Surrogate-model predictions

Q: What does estimated HSE06 give for Cl at an interstitial site immediately neighbouring one Cr atom in an interstitial position in 4H-SiC (remark: shallow levels aren't counted)?
A: The +1/0 thermodynamic level (from VBM) is 2.24 eV.

Q: What does estimated DFT-HSE06 give for the O self-interstitial paired with a vanadium interstitial defect in sapphire (Al₂O₃)?
A: The binding energy (positive if they attract) (between neutral defects) is 4.87 eV.

Task: estimate the estimated HSE06 result for a N atom occupying a C site paired with an O_C substitution in C (space group Fd-3m) (remark: shallow levels aren't counted).
Answer: energy of the +1/0 transition above the valence band top 2.21 eV

Q: What does ML-estimated HSE06 give for the F_P-Se_P pair in zinc-blende InP (space group F-43m) (remark: shallow levels aren't counted)?
A: The +3/+1 thermodynamic level (from VBM) is 0.53 eV.

Task: estimate the surrogate HSE06 result for Sb at a site normally held by Ge directly beside the Te-on-O substitution in rutile GeO2 (remark: shallow levels aren't counted).
Answer: +3/+2 level, VBM-referenced 0.82 eV

Q: What does ML-predicted HSE06 give for S occupying one Si site with the Mn_i defect as its nearest neighbour in diamond cubic Si (space group Fd-3m)?
A: The energy gain upon S_Si(0) + Mn_i(0) → S_Si–Mn_i(0) is 1.5 eV.

Task: estimate the ML-HSE06 result for As on O's site next to Ba on Hf's site in polar orthorhombic HfO2 (remark: shallow levels aren't counted).
Answer: position of the +1/-1 level above the VBM 2.61 eV

Task: estimate the ML-predicted HSE06 result for the V_O-K_i complex in alpha-quartz SiO2 (space group P3221) (remark: shallow levels aren't counted).
Answer: transition level above valence band (0/-1) 6.39 eV